Estimated by a model fitted to DFT

Within estimated r2SCAN, W migration by the interstitial mechanism in InP [F-43m] (zinc-blende, charge +2) is found to have a migration barrier of 1.17 eV.
The complex formed by a silicon atom occupying an aluminum lattice site and the beryllium interstitial in rhombohedral LaAlO3 was studied in surrogate HSE06, where its binding energy (positive if they attract) (Si_Al(+1) + Be_i(0) → Si_Al–Be_i(+1)) equals 0.32 eV.
A vacancy of Ga next to interstitial Cu in beta-Ga2O3 [C2/m] was studied in estimated HSE06, where its binding energy (positive if they attract) (v_Ga(0) + Cu_i(+2) → v_Ga–Cu_i(+2)) equals 2.47 eV.
The complex formed by a phosphorus atom occupying an oxygen lattice site and the nickel interstitial in Si2N2O [Cmc2_1, no. 36] was studied in surrogate HSE06, where its binding energy (positive if they attract) (P_O(-1) + Ni_i(0) → P_O–Ni_i(-1)) equals 0.64 eV.
Within ML-predicted HSE06, the complex formed by a magnesium atom occupying a cadmium lattice site and a vacant cadmium site in CdTe is found to have a binding energy (positive if they attract) (Mg_Cd(0) + v_Cd(-2) → Mg_Cd–v_Cd(-2)) of 0.04 eV.
The complex formed by a tantalum atom occupying a hafnium lattice site and a zinc atom occupying a zirconium lattice site in HfZrO4 [Pc, no. 7] (ordered alloy) was studied in ML-predicted HSE06, where its binding energy (positive if they attract) (between neutral defects) equals 4.04 eV.
The complex formed by substitutional phosphorus and a native silicon interstitial in Si was studied in ML-predicted HSE06 (remark: shallow levels aren't counted), where its transition level above valence band (0/-1) equals 0.83 eV.
N on O's site next to a vacancy of O in monoclinic HfO2 [P21/c] was studied in ML-HSE06, where its binding energy (positive if they attract) (N_O(-1) + v_O(-1) → N_O–v_O(-2)) equals -0.17 eV.
Within ML-predicted HSE06, the complex formed by substitutional bismuth and the lithium interstitial in Ge is found to have a binding energy (positive if they attract) (Bi_Ge(+1) + Li_i(+1) + 2 e⁻ → Bi_Ge–Li_i(0)) of 0.06 eV.
The complex formed by an arsenic atom occupying a tungsten lattice site and a cadmium atom occupying a tungsten lattice site in 2H-WS2 was studied in surrogate HSE06 (remark: shallow levels aren't counted), where its transition level above valence band (0/-1) equals 0.19 eV.
Within surrogate HSE06, In on C's site next to Si on C's site in C [Fd-3m] is found to have a binding energy (positive if they attract) (In_C(0) + Si_C(0) → In_C–Si_C(0)) of -1.01 eV.
Within surrogate HSE06, vacancy-mediated manganese diffusion on the carbon sublattice in 3C-SiC [F-43m, no. 216] (q=+1) is found to have a migration barrier of 5.69 eV.
Within ML-estimated HSE06, the complex formed by a chlorine atom occupying a nitrogen lattice site and an iodine atom occupying a nitrogen lattice site in AlN is found to have a binding energy (positive if they attract) (between neutral defects) of 0.45 eV.
The complex formed by a fluorine atom occupying an oxygen lattice site and a strontium atom occupying an aluminum lattice site in alpha-Al2O3 [R-3c, no. 167] was studied in surrogate HSE06, where its binding energy (positive if they attract) (F_O(+1) + Sr_Al(+1) → F_O–Sr_Al(+2)) equals 0.41 eV.
Within ML-estimated HSE06, the complex formed by a silver atom occupying a germanium lattice site and a boron atom occupying a germanium lattice site in argutite (GeO2) is found to have a binding energy (positive if they attract) (Fermi level at the valence band's top) of 1.1 eV.
Within ML-predicted HSE06, the complex formed by the hydrogen interstitial and the sodium interstitial in tetragonal SnO is found to have a binding energy (positive if they attract) (H_i(+1) + Na_i(+1) → H_i–Na_i(+2)) of -0.05 eV.
The complex formed by a chlorine atom occupying an oxygen lattice site and a germanium atom occupying a magnesium lattice site in MgO was studied in ML-HSE06, where its binding energy (positive if they attract) (Cl_O(+1) + Ge_Mg(+2) → Cl_O–Ge_Mg(+3)) equals -0.72 eV.
The complex formed by a carbon atom occupying a nitrogen lattice site and a calcium atom occupying a gallium lattice site in GaN was studied in ML-predicted HSE06, where its binding energy (positive if they attract) (C_N(0) + Ca_Ga(-1) → C_N–Ca_Ga(-1)) equals 0.41 eV.
Within ML-predicted HSE06, the complex formed by a zirconium atom occupying a silicon lattice site and the iron interstitial in alpha-quartz SiO2 (remark: shallow levels aren't counted) is found to have a transition level below conduction band (-1/-2) of 0.1 eV.
Within ML-estimated HSE06, the complex formed by a silver atom occupying an yttrium lattice site and a silicon atom occupying an yttrium lattice site in cubic Y2O3 (remark: shallow levels aren't counted) is found to have a transition level above valence band (+2/+1) of 0.51 eV.
Within ML-predicted r2SCAN, migration of the carbon interstitial in ZnTe (q=0) is found to have a migration barrier of 0.62 eV.
The complex formed by a nickel atom occupying a cerium lattice site and a scandium atom occupying a cerium lattice site in ceria (CeO2) [Fm-3m, no. 225] was studied in estimated HSE06, where its binding energy (positive if they attract) (Ni_Ce(-2) + Sc_Ce(-1) → Ni_Ce–Sc_Ce(-3)) equals 0.07 eV.
Within estimated HSE06, the complex formed by a carbon atom occupying an arsenic lattice site and a germanium atom occupying an indium lattice site in CuAu-I ordered InGaAs2 (ordered alloy) is found to have a binding energy (positive if they attract) (between neutral defects) of 0.89 eV.
The complex formed by a calcium atom occupying a zirconium lattice site and a silicon atom occupying an oxygen lattice site in m-ZrO2 was studied in ML-predicted HSE06, where its binding energy (positive if they attract) (Fermi level at mid-gap) equals 2.61 eV.